These calculated values have been blurred a little, so none is exact

[approximate r²SCAN] carborundum (F-43m), Zr_{i} migration, 3C, +4 charge state (remark: In r2SCAN a form with the displaced host atom further from the guest, or the host further rearranged, lies up to 0.5 eV below the lowest compact form): three-dimensional migration energy = 3.44 eV